Source of all values: a machine-learned model estimating the named method's output, not calculations or measurements. Some random noise has been added.

The binding energy (positive if they attract) (between neutral defects) for a Li–Ta defect pair (Li<sub>i</sub>–Ta<sub>i</sub>) in zinc-blende SiGe (an ordered alloy), according to surrogate HSE, is 0.6 eV.
Within surrogate r2SCAN+rVV10, the interfacial work of separation for Sn(100) on Ga2O3(100) (β-gallia structure) with an amount of zirconium equivalent to 1/2 ML where the two meet (remark: this method failed a lab check: a work of adhesion's change between two substrates) comes to about 1.35 J/m2.
Next is a substitutional boron atom at the interface that Si(110) forms with HfOs (relaxed from COD 1523505) (remark: an idealized interface), where surrogate r²SCAN puts the minimum segregation energy (interface minus semiconductor interior, at the most favourable site) at -1.3 eV.
At the surrogate r²SCAN level, the interface segregation energy (lowest-energy interface site minus semiconductor bulk site) for the Gd3Si5/SiGe(110) heterointerface hosting nickel at an interstitial site (remark: an idealized interface) is -2.8 eV.
In the case of a film of Ag(111) on SnO2(100) (rutile structure) with 1.2e15 boron atoms per square centimetre at the interface (remark: this method failed a lab check: a work of adhesion's change between two substrates), the relaxed interfacial work of separation from surrogate r2SCAN+rVV10 is about 1.2 J/m2.
Surrogate HSE complex binding energy (neutral defects, energy released on pairing) for a complex of a Ni atom occupying a Si lattice site and a vacancy on the N sublattice in sinoite (disilicon dinitride oxide): 4.01 eV.
With the surrogate HSE functional, the E_bind (isolated defects minus complex) for neutral pair from neutral constituents for a defect pair of a vanadium atom occupying a Ti lattice site and interstitial Mo in tetragonal SrTiO3 (I4/mcm) works out to 0.75 eV.
Surrogate HSE puts the binding energy (positive if they attract) (between neutral defects) for interstitial Ag next to interstitial B in zinc-blende SiGe (F-43m, an ordered alloy) at 1.32 eV.
The dopant segregation energy (best interface site relative to the semiconductor interior, negative if the interface is preferred) obtained with surrogate r²SCAN for selenium substituting for Si at the interface that Si(111) forms with HfGe (remark: an idealized interface) is about -1.8 eV.
Applied to Fe(110) deposited over 3.2e14 boron atoms per square centimetre on BaO-ended BaTiO3(001) (cubic perovskite structure) (remark: not checked against measurements), surrogate r²SCAN gives the work of adhesion (energy per area to part the interface into relaxed surfaces, leaving the impurity where the energy is lower) as about 1.42 J/m2.
Property: Eb (neutral pair from neutral constituents, positive if bound); system: a Na-vacancy complex in cubic diamond (carbon); surrogate HSE value: 7.05 eV.
If surrogate r2SCAN+rVV10 is used for Mo(110)/LaAlO3(10-14) (rhombohedral perovskite structure) with an amount of aluminum equivalent to 2/3 ML between film and substrate (remark: this method failed a lab check: a work of adhesion's change between two substrates), the resulting relaxed adhesion energy (work per area to split the interface, minimized over which surface keeps the impurity) is 1.78 J/m2.
Using surrogate HSE, we find that the pairing energy for neutral defects (energy cost of separating the pair) for Cl at a substitutional site neighboring interstitial Ta in Ge (germanium) is about 2.17 eV.
The surrogate r²SCAN data give the dopant segregation energy (best interface site relative to the semiconductor interior, negative if the interface is preferred) for a single antimony atom replacing Si at the junction of HfGa3 and Si(110) (remark: an idealized interface) as -1.3 eV.
Question: For the complex formed by interstitial Fe and a substitutional Cl impurity at the O site in sinoite (Si2N2O), what is the binding energy (positive if they attract) (between neutral defects) in surrogate HSE? Answer: 0.1 eV.
In the surrogate r²SCAN description of a single hafnium interstitial at the SiGe(110) face beneath a layer of ScIr2 (relaxed from COD 2310175) (remark: an idealized interface), the bulk-to-interface transfer energy (dopant energy at the best interface site minus that in the semiconductor) is -3.0 eV.
Result for P on the Ga site adjacent to C on the As site (P_Ga–C_As) in GaAs, surrogate HSE level, binding energy of the complex (> 0 is attractive) for neutral defects: 1.1 eV.
With exchange and correlation described by surrogate r²SCAN, the interface segregation energy (lowest-energy interface site minus semiconductor bulk site) for the V2C/Si(100) interface with an interstitial chromium atom (remark: an idealized interface) is -2.60 eV.
